a SrMgCl4(10-1) slab in P2/c was studied in ML-r2SCAN meta-GGA, where its IP equals 7.65 eV.
Within ML-r2SCAN meta-GGA, a Pb2GaSbO6(02-21) slab in R3 is found to have an IP of 5.82 eV.
Within ML-r2SCAN+rVV10, a sodium sulfocyanate(210) slab in P21/m is found to have an IP of 6.12 eV.
The (116) surface of ZnNi3S4O12 in P43212 was studied in ML-r2SCAN+rVV10, where its IP equals 6.22 eV.
The (0001) surface of MoB2Se4 in P-3m1 was studied in ML-r2SCAN+rVV10, where its IP equals 5.16 eV.
Within ML-r2SCAN meta-GGA, a KGe2N3(110) slab in Cmc21 is found to have an IP of 3.73 eV.
Within ML-r2SCAN+rVV10, the (20-1) surface of Ba2Ga2S2Se3 in C2/m is found to have an IP of 4.95 eV.
a Na2NiPtO4(10-1) slab in P2/c was studied in ML-r2SCAN meta-GGA, where its IP equals 4.03 eV.